compound & theory & remark & predicted E_Tauc [eV] \\
\hline
glassy Sb36Ge31S33 & ML-r²SCAN with HSE06's shift & a learned potential made the glass; this method failed a lab check & 0.42 \\